| crystal | functional | barrier height Φ_Bn [eV] |
|---|---|---|
| V(110) on YAlO3(100) (orthorhombic perovskite structure) | ML-r2SCAN+rVV10 with HSE06 band edges | 2.53 |
| Ta(110) on CaMoO4(001) (scheelite structure) | ML-r2SCAN+rVV10 with HSE06 band edges | 0.58 |
| CoAl(110)/LaAlO₃(101̄4) (rhombohedral perovskite structure) stack | ML-r2SCAN+rVV10 with HSE06 band edges | 1.55 |
| Co(0001)/BaO-terminated BaTiO₃(001) (cubic perovskite structure) stack | ML-r2SCAN+rVV10 with HSE06 band edges | 1.38 |
| Os(0001) on Cu2O(111) (cuprite structure) | ML-r2SCAN+rVV10 with HSE06 band edges | 1.08 |
| NiAl(110)/Sr-terminated SrHfO₃(101) (orthorhombic perovskite structure) stack | ML-r2SCAN+rVV10 with HSE06 band edges | 1.92 |
| In(101) on Si2N2O(010) (sinoite structure) | ML-r2SCAN+rVV10 with HSE06 band edges | 4.16 |
| Ru(0001)/Ti-terminated PbTiO₃(100) (tetragonal perovskite structure) stack | ML-r2SCAN+rVV10 with HSE06 band edges | 0.77 |
| Pd(111)/ZnAl₂O₄(001) (spinel structure) stack | ML-r2SCAN+rVV10 with HSE06 band edges | 3.15 |
| In(101)/AlF₃(011̄2) (rhombohedral trifluoride structure) stack | ML-r2SCAN+rVV10 with HSE06 band edges | 1.40 |
| Sn(100)/SrF₂(110) (fluorite structure) stack | ML-r2SCAN+rVV10 with HSE06 band edges | 3.90 |
| Ni(111)/YAlO₃(100) (orthorhombic perovskite structure) stack | ML-r2SCAN+rVV10 with HSE06 band edges | 3.39 |
| V(110)/InTaO₄(010) (wolframite structure) stack | ML-r2SCAN+rVV10 with HSE06 band edges | 1.08 |
| CuZn(110)/InTaO₄(1̄11) (wolframite structure) stack | ML-r2SCAN+rVV10 with HSE06 band edges | 1.96 |
| Pt₃Sn(111)/Sr-terminated SrHfO₃(101) (orthorhombic perovskite structure) stack | ML-r2SCAN+rVV10 with HSE06 band edges | 2.94 |
| Pt(111)/Y₂SiO₅(1̄11) (X2 oxyorthosilicate structure) stack | ML-r2SCAN+rVV10 with HSE06 band edges | 3.90 |
| Li(110)/MgF₂(101) (rutile structure) stack | ML-r2SCAN+rVV10 with HSE06 band edges | 1.67 |
| Re(0001)/KCl(001) (rock salt structure) stack | ML-r2SCAN+rVV10 with HSE06 band edges | 2.78 |
| Bi(0001)/SnO₂(101) (rutile structure) stack | ML-r2SCAN+rVV10 with HSE06 band edges | -0.22 |
| Cu(111)/GaPO₄(011̄2) (berlinite structure) stack | ML-r2SCAN+rVV10 with HSE06 band edges | 2.51 |
| RuAl(110) on Sc2O3(110) (bixbyite structure) | ML-r2SCAN+rVV10 with HSE06 band edges | 2.23 |
| Sn(100)/GeO₂(0001) (quartz structure) stack | ML-r2SCAN+rVV10 with HSE06 band edges | 0.28 |
| Tl(0001)/LaOBr(001) (matlockite structure) stack | ML-r2SCAN+rVV10 with HSE06 band edges | 1.00 |
| Pb(001)/ZnTiO₃(0001) (ilmenite structure) stack | ML-r2SCAN+rVV10 with HSE06 band edges | 1.87 |
| Bi(0001)/SiO₂(100) (rutile structure) stack | ML-r2SCAN+rVV10 with HSE06 band edges | 2.01 |
| Co(0001) on TiO2(110) (rutile structure) | ML-r2SCAN+rVV10 with HSE06 band edges | 0.46 |
| Cu₃Au(111)/LiYF₄(101) (scheelite structure) stack | ML-r2SCAN+rVV10 with HSE06 band edges | 4.41 |
| Ta(110)/SrO-terminated SrTiO₃(001) (cubic perovskite structure) stack | ML-r2SCAN+rVV10 with HSE06 band edges | -0.10 |
| Co(0001) on KBr(001) (rock salt structure) | ML-r2SCAN+rVV10 with HSE06 band edges | 2.26 |
| Au(111) on CaO(110) (rock salt structure) | ML-r2SCAN+rVV10 with HSE06 band edges | 2.85 |
| NiAl(110)/LaScO₃(001) (orthorhombic perovskite structure) stack | ML-r2SCAN+rVV10 with HSE06 band edges | 2.23 |
| Pd(111)/Li-terminated LiAlO₂(101) (γ-LiAlO2 structure) stack | ML-r2SCAN+rVV10 with HSE06 band edges | 3.38 |